a-Hf–Ta–B (83 at.% Hf, 7 at.% Ta and 10 at.% B) by ML-r2SCAN meta-GGA (remark: a learned potential made the glass) => formation energy 0.05 eV/atom
glassy Si-Al-O-N (cation ratio Si:Al = 82:18, N/(N+O) = 0.71) by ML-r²SCAN+rVV10 (remark: a learned potential made the glass) => formation energy -1.59 eV/atom
a-La–Zr–Co–Ta (41 at.% La, 33 at.% Zr, 13 at.% Co and 13 at.% Ta) by ML-r2SCAN meta-GGA (remark: a learned potential made the glass) => formation energy 0.12 eV/atom
glassy Si-Al-O-N (cation ratio Si:Al = 82:18, N/(N+O) = 0.08) by ML-r²SCAN+rVV10 (remark: a learned potential made the glass) => formation energy -2.80 eV/atom
glassy Ge–Si–Te–S (20 at.% Ge, 6 at.% Si, 34 at.% Te and 40 at.% S) by ML-r²SCAN+rVV10 (remark: a learned potential made the glass) => formation energy -0.20 eV/atom
amorphous Sn67Ta15Zr9La9 oxide by ML-r²SCAN+rVV10 (remark: a learned potential made the glass) => formation energy -2.30 eV/atom
a-Co–Hf–B (83 at.% Co, 9 at.% Hf and 8 at.% B) by ML-r2SCAN meta-GGA (remark: a learned potential made the glass) => formation energy 0.01 eV/atom
amorphous Mo64As36 oxide by ML-r²SCAN+rVV10 (remark: a learned potential made the glass) => formation energy -1.99 eV/atom
amorphous Ti77B23 oxide by ML-r²SCAN+rVV10 (remark: a learned potential made the glass) => formation energy -3.11 eV/atom
glassy Te-Al-Y-O-N (cation ratio Te:Al:Y = 54:37:9, N/(N+O) = 0.34) by ML-r²SCAN+rVV10 (remark: a learned potential made the glass) => formation energy -1.61 eV/atom
glassy BNaOx (B:Na = 68:32) by ML-r²SCAN+rVV10 (remark: a learned potential made the glass) => formation energy -2.48 eV/atom
glassy HfLaBiPbOx (Hf:La:Bi:Pb = 45:43:9:3) by ML-r²SCAN+rVV10 (remark: a learned potential made the glass) => formation energy -3.50 eV/atom
glassy Zr-Ba-O-N (cation ratio Zr:Ba = 77:23, N/(N+O) = 0.13) by ML-r²SCAN+rVV10 (remark: a learned potential made the glass) => formation energy -3.31 eV/atom
amorphous La49Hf29Mg22 oxide by ML-r²SCAN+rVV10 (remark: a learned potential made the glass) => formation energy -3.58 eV/atom
amorphous Si78Ti16Mg6 oxynitride with 7% N by ML-r²SCAN+rVV10 (remark: a learned potential made the glass) => formation energy -2.84 eV/atom
glassy B–N (63 at.% B and 37 at.% N, density 2.735 g/cm³) by ML-r²SCAN+rVV10 (remark: a learned potential made the glass) => formation energy -0.58 eV/atom